Estimated by a model fitted to DFT

According to estimated HSE06, Ga at an O site paired with In substituting for Mg in rock-salt MgO has a fixed-charge binding energy for Ga_O(+1) + In_Mg(+1) → Ga_O–In_Mg(+2) of -0.1 eV.
According to ML-predicted HSE06, a complex of an extra Mn atom between lattice sites and the P-on-In substitution at nearest-neighbour separation in zinc-blende InP (space group F-43m) has a binding energy with the Fermi level at mid-gap of 0.53 eV.
According to ML-predicted HSE06, the Hf-on-Zr substitution paired with one S atom in place of a host O atom at nearest-neighbour distance in monoclinic ZrO2 (space group P21/c) has a pair binding energy (Hf_Zr(0) + S_O(+2) → Hf_Zr–S_O(+2)) of -0.03 eV.
At the ML-HSE06 level, the Br_N substitutional defect next to Al substituting for Si in β-Si3N4 shows a binding energy with pair and constituents neutral of 3.5 eV.
At the estimated HSE06 level, P in place of one C atom next to an O interstitial in diamond shows a binding energy (positive if they attract) (P_C(+1) + O_i(0) → P_C–O_i(+1)) of -0.08 eV.
According to surrogate HSE06, Ga on the Zn site paired with Ti on the Zn site in wurtzite ZnO (space group P63mc) has a binding energy (positive if they attract) (between neutral defects) of -0.51 eV.
According to estimated HSE06, one Mn atom in an interstitial position next to a single O vacancy in α-Al2O3 (space group R-3c) has a binding energy when E_F lies at the valence band's top of -2.27 eV.
At the surrogate HSE06 level, one Mn atom in place of a host Hf atom immediately neighbouring the Lu-on-Hf substitution in monoclinic HfO2 (space group P21/c) shows a binding energy with pair and constituents neutral of 0.99 eV.
At the surrogate HSE06 level, Mg on Si's site next to interstitial O in low quartz (SiO2) shows a binding energy associated with Mg_Si(+1) + O_i(+1) → Mg_Si–O_i(+2) of 2.57 eV.
According to ML-estimated HSE06, a complex of P replacing a W atom and a Ti atom occupying a W site in 2H-WSe2 has a fixed-charge binding energy (q = -3) of -0.72 eV.
At the ML-predicted HSE06 level, Mg on W's site next to interstitial Cl in bulk 2H-WS2 shows an association energy for Mg_W(-2) + Cl_i(0) → Mg_W–Cl_i(-2) of 1.82 eV.
According to ML-estimated HSE06, Mn at a site normally held by Ga and Ga on the P sublattice on neighbouring sites in zinc-blende GaP has a binding energy (positive if they attract) (Ga_P(-1) + Mn_Ga(-1) → Ga_P–Mn_Ga(-2)) of 0.35 eV.
According to estimated HSE06, Be on Ca's site next to interstitial H in fluorite CaF2 has a binding energy of the pair in charge state -1 of 1.63 eV.
According to estimated HSE06, a complex of a V_Si vacancy and a sodium atom at an interstitial site in diamond cubic Si has a Fermi-level-dependent binding energy at the valence band's top of 0.29 eV.
At the surrogate HSE06 level, As at a site normally held by Si and one Sb atom in place of a host Si atom side by side in 4H-SiC shows a binding energy with pair and constituents neutral of -0.06 eV.
At the surrogate HSE06 level, As at a site normally held by O adjacent to an interstitial O atom in bixbyite In2O3 shows a stabilization energy of the pair in As_O(+5) + O_i(0) → As_O–O_i(+5) of 1.83 eV.
According to ML-predicted HSE06, Zn at a site normally held by B paired with substitutional Al on the B site at nearest-neighbour distance in bulk hexagonal BN has a E_B (neutral) of 0.33 eV.
According to estimated HSE06, a nearest-neighbor pair of a Se_Ge substitution and C at a Ge site in α-Ge has a binding energy of the pair in charge state +2 of -0.25 eV.
At the ML-estimated HSE06 level, the Ge_Sn-La_Sn pair in α-SnO (space group P4/nmm) shows a fixed-charge binding energy (q = -1) of 0.16 eV.
At the ML-estimated HSE06 level, Sr occupying one Si site and the P-on-Si substitution on neighbouring sites in zircon-type ZrSiO4 shows a binding energy (positive if they attract) (P_Si(+1) + Sr_Si(+1) → P_Si–Sr_Si(+2)) of 0.28 eV.
According to ML-HSE06, a complex of an extra, interstitial H atom and a Li_i interstitial in C-type Y2O3 has a binding energy (positive if they attract) (H_i(-1) + Li_i(+1) → H_i–Li_i(0)) of 0.47 eV.
According to ML-HSE06, the Re_Ti-F_i complex in rutile TiO2 has a binding energy (positive if they attract) (Re_Ti(+1) + F_i(-1) → Re_Ti–F_i(0)) of 0.11 eV.
According to ML-predicted HSE06, Pd at a Si site paired with interstitial Mn in SiGe, ordered as zinc blende (the real alloy is random) has an energy lowering upon pairing, Pd_Si(-1) + Mn_i(0) → Pd_Si–Mn_i(-1) of 1.09 eV.
According to ML-HSE06, the K_i-O_i complex in HfZrO4 (space group Pc) (an ordered alloy) has an energy lowering upon pairing, K_i(+1) + O_i(-2) → K_i–O_i(-1) of 0.76 eV.
According to ML-predicted HSE06, the C_Cd-F_Te complex in zinc-blende CdTe (space group F-43m) has a defect-pair binding energy for C_Cd(+2) + F_Te(+1) → C_Cd–F_Te(+3) of 0.08 eV.
At the estimated HSE06 level, a nearest-neighbor pair of copper on the gallium site and silver replacing an indium atom in CuAu-I ordered InGaAs2 (space group P-4m2) (an ordered alloy) shows a binding energy of the 0 complex of 0.24 eV.
At the ML-HSE06 level, the Zr_Ga-Co_i pair in zinc-blende GaAs shows a binding energy with the Fermi level at the valence band's top of -0.23 eV.
According to ML-estimated HSE06, substitutional Zr on the Zn site immediately neighbouring a vacancy on the Te sublattice in zinc-blende ZnTe has a fixed-charge binding energy for Zr_Zn(+2) + v_Te(0) → Zr_Zn–v_Te(+2) of 0.53 eV.
According to ML-estimated HSE06, the Zn-on-Ti substitution as a nearest neighbour of the Sc_Sr substitutional defect in tetragonal SrTiO3 has a binding energy, neutral complex from neutral partners of 2.67 eV.
At the ML-HSE06 level, a complex of As in place of one Si atom and Y on the Si site in Si2N2O (space group Cmc21) shows a binding energy for As_Si(+1) + Y_Si(0) → As_Si–Y_Si(+1) of 0.54 eV.
At the estimated HSE06 level, the Y_In-O_i complex in crystalline InGaZnO4, with Ga and Zn ordered in rows shows a fixed-charge binding energy for Y_In(0) + O_i(0) → Y_In–O_i(0) of 0.32 eV.
According to surrogate HSE06, Sn on the Ga sublattice in the first coordination shell of a single Fe interstitial in beta-Ga2O3 (space group C2/m) has a charge-conserving binding energy for Sn_Ga(+1) + Fe_i(0) → Sn_Ga–Fe_i(+1) of 0.01 eV.